formula, symmetry, theory, αs (opaque sample) [%]
LaZr4C4, I4/m, ML-r2SCAN, 54.9
Ca3Ag2Au, P-3m1, ML-r2SCAN, 29.4
Ca5Cu2In, I4/mmm, ML-r2SCAN, 34.2
AuIr4Ti3, P4/mmm, ML-r2SCAN, 42.2
Bi2GdSe3, P-3m1, ML-r²SCAN+rVV10, 58.5
ScZrPtCu, F-43m, ML-r2SCAN, 42.6
LaFeRh4Ge2, P4/mmm, ML-r2SCAN, 44.0
LaNi3Pb2, P-62m, ML-r2SCAN, 43.8